# Predictions of a model fitted to DFT

With ML-r2SCAN meta-GGA, we obtain for Ca3YFe2Sn6Pt8 (P-3m1) an interband ε2 (3 eV) of 10.
With ML-r2SCAN+U, we obtain for Ni7Ga2O10 (Cm) a vibrational free energy (50 K) of 65 meV/atom.
Calculations on Ba2Zn2Pd3 (P3m1) with ML-r2SCAN meta-GGA yield a resistivity times mean free path of 21 ×10⁻¹⁶ Ω m².
With ML-r2SCAN+rVV10 with HSE06 band edges, we obtain for the orthorhombic Rh2O3(100)/PbFCl-type BaHBr(001) heterojunction a conduction offset (film less substrate) of -0.9 eV.